# Predictions of a model fitted to DFT for materials that may not exist (not simulated directly)

formula	symmetry	functional	saturation magnetisation μ_0M_s [T]
NiNbF₈	P-1, triclinic	ML-r2SCAN+rVV10	0.087